| Compound | Symmetry | Method | Remark | Result |
|---|---|---|---|---|
| W3MoTe2Se2Pd4 | P-42m | ML-HSE06 hybrid DFT | - | estimated VBM–CBM gap 0.04 eV |
| WYO3N | P41 | ML-r2SCAN meta-GGA | - | effective mass of holes 5.4 mₑ |
| Ge16H12CuN4O4 | C2/c | ML-r2SCAN+rVV10 | - | m_e* 4.7 mₑ |
| Ga4NaK3O8 | Pca21 | ML-r2SCAN meta-GGA | - | direction-averaged phonon thermal conductivity of the isotopically pure crystal at 300 K from the Boltzmann transport equation with r2SCAN 1.14 W/(m·K) |
| copper(I) ferrite (CuFeO2) | P41212 | ML-PBEsol+U | - | static ε_r 11.2 |
| AgYCaSe3 | C2/m | ML-r2SCAN meta-GGA | - | average linear thermal expansivity at T = 300 K 15.6 ppm/°C |
| film of Ti(10-11) (P63/mmc) on Gd3NbO7(100) (Cmcm) | - | ML-r2SCAN+rVV10 | this method failed a lab check | interfacial work of separation 2.38 J m⁻² |
| Bi2SnCo3Zr3Na | P3m1 | ML-HSE06 hybrid DFT | - | estimated VBM–CBM gap 0.98 eV |
| Cu5O2(NpO4)2 | P-1 | ML-r2SCAN and HSE06 | - | clamped-ion dielectric permittivity ε(∞) 4.71 |
| Na2PtO2(001) (Immm) on top of ZrSiO4(110) (I41/amd) | - | ML-r2SCAN+rVV10 with HSE06 band edges | - | valence band discontinuity ΔE_v (positive if higher in Na2PtO2) 4.61 eV |
| Ca3In3Ge2TaO14(10-10) surface | P321 | ML-r2SCAN meta-GGA | - | surface energy per unit area 0.94 J m⁻² |
| La3Er3Ag7Sn4P4Pd7 | C2/m | ML-r2SCAN meta-GGA | - | incompressibility 102 GPa |